These calculated values have been blurred a little, so none is exact

Calculations on a single Sn atom replacing Zn paired with Al occupying one Zn site at nearest-neighbour distance in wurtzite ZnO with approximate HSE06 yield a pair binding energy at total charge +3 of -0.94 eV. With approximate HSE06, we obtain for B on Al's site next to Si on Al's site in wurtzite AlN (space group P63mc) a pair binding energy (B_Al(+1) + Si_Al(+1) → B_Al–Si_Al(+2)) of -0.13 eV. Calculations on a single La atom replacing Ca and La substituting for Ca side by side in fluorite CaF2 with approximate HSE06 yield a neutral binding energy of 0.92 eV. Calculations on a nearest-neighbor pair of silicon substituting for germanium and fluorine at an oxygen site in hexagonal GeO2 with approximate HSE06 yield a binding energy with pair and constituents neutral of -0.46 eV. Calculations on the Ga_In-Zn_In pair in bixbyite In2O3 (space group Ia-3) with approximate HSE06 yield a binding energy with the Fermi level at mid-gap of -0.03 eV. Calculations on the Ge_Si-V_Si complex in 4H-SiC with approximate HSE06 (remark: Ge_Si–v_Si(0) can rearrange into a lower defect; Ge_Si–v_Si can rearrange into a lower defect; v_Si can rearrange into a lower defect) yield an equilibrium binding energy at the valence band's top of 0.06 eV. Calculations on the Li_i defect next to the La-on-Hf substitution in monoclinic HfO2 (space group P21/c) with approximate HSE06 (remark: some electrons of La_Hf–Li_i(-2) may be the host's own; some electrons of Li_i(-1) may be the host's own) yield a reaction energy gain for La_Hf(-1) + Li_i(-1) → La_Hf–Li_i(-2) of 0.14 eV. With approximate HSE06, we obtain for the first-neighbour pair formed by a single C atom replacing N and Mg occupying one Si site in β-Si3N4 (space group P63/m) (remark: C_N–Mg_Si can rearrange into a lower defect) a fixed-charge binding energy (q = -2) of -0.92 eV. Calculations on a complex of a Ga atom occupying a Zn site and substitutional W on the In sublattice in InGaZnO4 (space group P2/m) (an ordered alloy) with approximate HSE06 yield a binding energy (attraction positive) for Ga_Zn(+1) + W_In(+2) → Ga_Zn–W_In(+3) of -0.61 eV. With approximate HSE06, we obtain for a Be_Ga substitution next to a H interstitial in GaSb-I a binding energy (attraction positive) for Be_Ga(-1) + H_i(+1) → Be_Ga–H_i(0) of 0.73 eV. Calculations on the 1NN complex of a single Si atom replacing Hf with a single Sr atom replacing Hf in HfZrO4 (space group Pc) (an ordered alloy) with approximate HSE06 (remark: the host may rearrange around Si_Hf–Sr_Hf(0)) yield a binding energy of the neutral pair of 1.53 eV. With approximate HSE06, we obtain for a complex of Cl substituting for S and a V_Zn vacancy in zinc-blende ZnS a neutral complex dissociation energy of 3.68 eV. With approximate HSE06, we obtain for the Li_Ga-Li_i pair in wurtzite GaN (space group P63mc) a binding energy (positive if they attract) (Fermi level at mid-gap) of 1.48 eV. Calculations on a vacant B site adjacent to substitutional C on the N site in cubic BN with approximate HSE06 (remark: C_N–v_B can rearrange into a lower defect) yield a binding energy (positive if they attract) (C_N(-1) + v_B(-1) → C_N–v_B(-2)) of 0.74 eV. With approximate HSE06, we obtain for a single H interstitial and the Zn_Ga substitutional defect on neighbouring sites in cubic GaAs a Fermi-level-dependent binding energy at the valence band's top of 0.7 eV. With approximate HSE06, we obtain for Mg on Ti's site next to a vacancy of Sr in tetragonal SrTiO3 (space group I4/mcm) (remark: sensitive to the host's soft mode; the perfect host can distort, which the reference lacks; the host may rearrange around Mg_Ti–v_Sr(0); the host may rearrange around Mg_Ti(0); the host may rearrange around v_Sr(0)) a binding energy for E_F pinned at the host's own trapped hole's level of 0.71 eV.